Estimates, from a fitted model

Columns: ML-estimated elastic constant C33 [GPa]; ML-estimated average atomic volume [Å³]; ML-estimated linear thermal expansion coefficient [10⁻⁶/K]
ErGaNi2B2 | 280 12.11 10.0
ErPd2Pt2C | 300 15.04 9.5
Hf0.056Mg0.0538Al0.888Co0.0022N | 330 10.85 4.2
Tb0.15Gd0.85B4 | 380 10.43 6.7
NiN6 | 60 12.92 24.1
LaCuAl | 100 21.7 13.6
CeRhCd5 | 130 21.8 16.7
Mn3Pd | 180 14.43 16.0
EuRu2Si2 | 150 17.39 10.4
BaCu6P3 | 150 16.06 15.8
Ta4N4.55S0.05O0.48 | 612 10.95 5.9
FeTe0.9O0.1 (P4/nmm) | 39 21.5 16.8
Co3PbS3F7 | 72 15.02 15.3